Values estimated by a neural network for possibly hypothetical materials (not first-principles results)

formula & space group & system & theory & remark & result \\
\hline
(Nd,Ba)O$_x$-inserted amorphous SiO$_2$/HfO$_2$ (inserted cations: 75% Nd, 25% Ba) & - & - & ML-r²SCAN & a learned potential made the glass; this method failed a lab check; the HfO2 is largely crystalline & threshold shift -0.848 V \\
In$_{0.625}$Ga$_{0.375}$As$_{0.5625}$P$_{0.4375}$–Hg$_{0.1875}$Cd$_{0.8125}$S heterointerface, coherently strained to (001)-oriented AlAs & - & - & ML-HSE06 with spin–orbit coupling & this method failed a lab check & hole barrier from the first layer into the second 1.07 eV \\
1L-GeS on a VN(100) electrode & - & - & ML-r²SCAN+rVV10 with HSE06 band edges & this method failed a lab check & electron barrier 0.52 eV \\
Ca$_5$H$_{16}$Ir$_2$Pt & R-3 & - & ML-r²SCAN & - & energy of formation -0.66 eV per atom \\
titanium molybdenum nitride (TiMoN$_2$) & P-6m2 & v$_{\mathrm{N}}^{×}$, under nitrogen-rich conditions & ML-r²SCAN & - & defect formation energy 2.03 eV \\
BaSc$_2$Ge$_3$O$_{10}$(100) surface & P2$_1$/m & from the bulk band edges & ML-r²SCAN & - & ionization potential 6.92 eV \\
Al$_{0.125}$Ga$_{0.875}$As$_{0.8125}$P$_{0.1875}$–Al$_{0.9375}$Ga$_{0.0625}$As$_{0.875}$P$_{0.125}$ heterointerface, coherently strained to (001)-oriented In$_{0.3125}$Ga$_{0.6875}$P & - & - & ML-HSE06 with spin–orbit coupling & this method failed a lab check & electron barrier from the first layer into the second -0.27 eV \\
Cs3CoCl5 & Pnma & - & ML-r²SCAN+U+rVV10 & - & mean electron mass 48 electron masses \\
BaGe$_2$P$_2$ & P4$_2$mc & - & ML-r²SCAN & - & energy of formation -0.63 eV per atom \\
Ca$_2$TlLa intermetallic & Fm-3m & - & ML-r²SCAN & - & energy of formation -0.30 eV per atom \\
Li$_2$Ga$_2$TeSe$_3$ & C2 & - & ML-r²SCAN & - & mean lattice thermal conductivity with one isotope of each element at 300 K by the Boltzmann equation in r2SCAN 7.0 W/(m K) \\
amorphous Mo62Ti29Co9 & - & - & ML-r²SCAN & a learned potential made the glass; the modulus is about 15% above a fully relaxed glass's & Young's modulus 131 GPa \\
Sn$_5$(PO$_4$)$_6$ & R-3 & Si$_{\mathrm{P}}$ & ML-r²SCAN with HSE06 band edges & further charges may be stable & transition level above valence band (0/-1) 1.51 eV \\
Sr$_3$SiO$_4$Br$_2$ & Pnma & - & ML-r²SCAN & without LO-TO splitting & top optical phonon 986 cm⁻¹ \\
SrHBr(001) (P4/nmm)/HfS$_2$(0001) (P-3m1) & - & - & ML-r²SCAN+rVV10 with HSE06 band edges & - & valence offset (film less substrate) -0.03 eV \\
Ti$_3$Al(0001) (P6$_3$/mmc) with a Pt(110) (Fm-3m) overlayer & - & - & ML-r²SCAN+rVV10 & this method failed a lab check & work of separation 6.15 J/m² \\